Surrogate-model predictions

According to estimated r2SCAN+rVV10, hexagonal Zr₅Al₃C (0001) on cubic CoAl (111) has a work of separation of 4.92 J/m².

According to estimated r2SCAN+rVV10, rhombohedral NiS (112̄0) on hexagonal Re (101̄0) has a work of separation of 3.34 J/m².